Estimated by a model fitted to DFT

Crystal, Space group, System, Theory, Result
zinc-blende InP, F-43m, W on In's site next to a vacancy of In, estimated HSE, E_bind (energy cost of separating the pair) for neutral pair from neutral constituents 2.8 eV
C-type yttrium sesquioxide, -, interstitial Cl atom paired with a substitutional Sr impurity at the Y site, estimated HSE, E_bind (energy cost of separating the pair) for Sr_{Y}[+] + Cl_{i}[+] → (Sr_{Y}–Cl_{i})[2+] 0.71 eV
HfZrO4, Pc, "In on Zr's site next to Mg on Zr's site, an ordered alloy", estimated HSE, E_bind (energy cost of separating the pair) for In_{Zr}[-] + Mg_{Zr}[2-] → (In_{Zr}–Mg_{Zr})[3-] -0.22 eV
HfO2, Pca21, In on Hf's site next to interstitial Cu, surrogate HSE, E_bind (energy cost of separating the pair) for In_{Hf}[-] + Cu_{i}[2-] → (In_{Hf}–Cu_{i})[3-] 0.28 eV
germanium, -, interstitial Fe atom paired with S at a substitutional site, ML-estimated HSE, E_bind (energy cost of separating the pair) for S_{Ge}[0] + Fe_{i}[+] → (S_{Ge}–Fe_{i})[+] 0.91 eV
elemental silicon, -, interstitial Li atom paired with an interstitial F atom, ML-estimated HSE, E_bind (energy cost of separating the pair) for EF at the CBM 0.89 eV
aluminium nitride, -, substitutional Se impurity at the N site paired with a substitutional Mn impurity at the Al site, surrogate HSE, E_bind (energy cost of separating the pair) for EF at midgap 1.08 eV
4H-SiC, P63mc, I on C's site next to P on Si's site, surrogate HSE, E_bind (energy cost of separating the pair) for I_{C}[-] + P_{Si}[+] → (I_{C}–P_{Si})[0] 1.44 eV
h-boron nitride, P6_3/mmc, interstitial vanadium atom paired with a substitutional Mg impurity at the B site, ML-estimated HSE, E_bind (energy cost of separating the pair) for Mg_{B}[-] + vanadium_{i}[+] → (Mg_{B}–vanadium_{i})[0] 2.31 eV
cadmium(II) telluride, -, interstitial Ni atom paired with a missing Cd atom, surrogate HSE, E_bind (energy cost of separating the pair) for v_{Cd}[0] + Ni_{i}[0] → (v_{Cd}–Ni_{i})[0] 1.37 eV
alpha-quartz silicon(IV) oxide, P3_221, substitutional Hf impurity at the Si site paired with a substitutional Fe impurity at the Si site, ML-estimated HSE, E_bind (energy cost of separating the pair) for EF at the CBM -0.02 eV
β-trisilicon tetranitride, -, substitutional Y impurity at the Si site paired with a substitutional P impurity at the Si site, surrogate HSE, E_bind (energy cost of separating the pair) for P_{Si}[-] + Y_{Si}[-] → (P_{Si}–Y_{Si})[2-] 0.13 eV